Compound	Space group	System	Functional	Energy to exchange two nearby atoms [eV]
BaP6N12H4	Fmm2, #42	one hydrogen and one barium atom with their lattice sites swapped, charge: 0	ML-r²SCAN	4.47
Ga4As2C3O17	Cc, #9	one arsenic and one gallium atom with their lattice sites swapped, charge: 0	ML-r²SCAN	2.04
BaSrRhZn	R3m, #160	one strontium and one rhodium atom with their lattice sites swapped, charge: 0	ML-r²SCAN	2.70
Sm2S2O7	I4_1/a, #88	one samarium and one sulfur atom with their lattice sites swapped, charge: 0	ML-r2SCAN+U	4.33
layered perovskite Sr2Nb2O7	Cmc2_1, #36	one strontium and one niobium atom with their lattice sites swapped, charge: 0	ML-r²SCAN	3.46
InSiP3	Pnma, #62	one indium and one silicon atom with their lattice sites swapped, charge: 0	ML-r²SCAN	1.64
Ni5Te3	Pmmn, #59	one nickel and one tellurium atom with their lattice sites swapped, charge: 0	ML-r2SCAN+rVV10	2.88
BaSrAl4Pd2	P-3m1, #164	one aluminum and one palladium atom with their lattice sites swapped, charge: 0	ML-r²SCAN	1.03
Ca2PtB6O12	R-3, #148	one calcium and one platinum atom with their lattice sites swapped, charge: 0	ML-r2SCAN+U	1.76
Y5Ge2O12	C2/m, #12	one germanium and one yttrium atom with their lattice sites swapped, charge: 0	ML-r²SCAN	2.57
Ni3Al2	P-1	Ni and Al on each other's sites, charge: 0	ML-r²SCAN	1.13
Ir2As	P4/nmm, #129	one arsenic and one iridium atom with their lattice sites swapped, charge: 0	ML-r²SCAN	3.24